Estimates for ideal, clean interfaces

Zr$_{5}$Si$_{3}$(0001)/Zn$_{3}$Mo$_{2}$O$_{9}$(001) junction / ML-estimated r2SCAN+rVV10 (remark: this method failed a lab check: work of separation) / work of interfacial separation 3.3 J/m²
InAs(110)/GaS(0001) junction / ML-estimated r2SCAN+rVV10 / work of interfacial separation 0.21 J/m²